A fitted model's guesses for materials that may not exist:

ML-r2SCAN gives a (1 -1 0) slab of CdCa(SO<sub>4</sub>)<sub>2</sub> [#2] an E<sub>surf</sub> of 0.41 J/m2. ML-r2SCAN predicts that CsBa3Ti6O19 [R3] has a shear modulus of 34.9 GPa. an ML model of a learned potential predicts that (Y<sub>2</sub>O<sub>3</sub>)<sub>0.286</sub>(SiO<sub>2</sub>)<sub>0.496</sub>(Al<sub>2</sub>O<sub>3</sub>)<sub>0.218</sub> glass has a density of 3.66 g/cm3. ML-r2SCAN predicts that (In<sub>2</sub>O<sub>3</sub>)<sub>0.734</sub>(ZrO<sub>2</sub>)<sub>0.165</sub>(Y<sub>2</sub>O<sub>3</sub>)<sub>0.064</sub>(Al<sub>2</sub>O<sub>3</sub>)<sub>0.037</sub> glass (remark: a learned potential made the glass) has a static relative permittivity of 16.9. ML-HSE06 gives KTl4Ag7Rh4F24 [Pbcn] a predicted band gap of 3.26 eV. ML-r²SCAN with HSE06's shift predicts that amorphous Nb57Sc34Zr9 oxide (remark: a learned potential made the glass; this method failed a lab check) has a predicted Tauc bandgap E<sub>g</sub> of 4.34 eV. ML-r2SCAN gives Zr<sub>3</sub>Ge<sub>2</sub>O<sub>2</sub> [#166] an E<sub>f</sub> of -1.87 eV per atom. ML-HSE06 gives a (10-10) slab of BaTe [#190] (from the bulk band edges) an ionisation energy of 4.56 eV. ML-r²SCANh gives BeGaSiN3 [Cc] a predicted band gap of 5.68 eV. ML-r2SCAN gives a (0 1 0) slab of ScInHfS<sub>5</sub> [#8] an ionisation energy of 6.44 eV. ML-r²SCAN+rVV10 with HSE06 band edges gives interstitial Ni in AlSb [P63mc] (in the growth that favours it most) (remark: further charges may be stable) a formation energy with the Fermi level at midgap of 1.83 eV. ML-r²SCAN+rVV10 gives a (0 1 0) slab of Ta<sub>2</sub>PdSe<sub>6</sub> [#12] an E<sub>vac</sub> − E<sub>F</sub> of 5.40 eV. ML-r2SCAN gives the (01-2) surface of La9Zr6SeO25 [P-1] (from the bulk band edges) an ionisation energy of 4.47 eV. ML-r²SCAN+rVV10 predicts that Cs<sub>2</sub>RbKI<sub>4</sub> [#10] has a m<sub>h</sub>* of 2.67 m₀. ML-r²SCAN+rVV10 predicts that BL CrBr<sub>3</sub> (remark: this method failed a lab check) has a work of separation W<sub>sep</sub> of 0.202 J/m2. ML-r2SCAN gives the (111) surface of (NH4)2NaGaF6 [Fm-3m] an E<sub>surf</sub> of 0.36 J/m2.